formula  theory  unrelaxed work of separation W_sep [J/m²]
monolayer WSSe (S side down) on Fe(110)  ML-r2SCAN+rVV10  1.4
ZrSiS contact to 1L GaTe  ML-r2SCAN+rVV10  0.3
NiTe2 contact to 1L GaSe  ML-r2SCAN+rVV10  0.3
monolayer BiOCl on Sn(100)  ML-r2SCAN+rVV10  0.3
ZrC(100) contact to 1L HfSe2  ML-r2SCAN+rVV10  0.7
IrTe2 contact to 1L WSSe (Se side down)  ML-r2SCAN+rVV10  0.3
CuZn(110) contact to 1L GeSe  ML-r2SCAN+rVV10  1.1
Cu(100) contact to 1L WS2  ML-r2SCAN+rVV10  0.9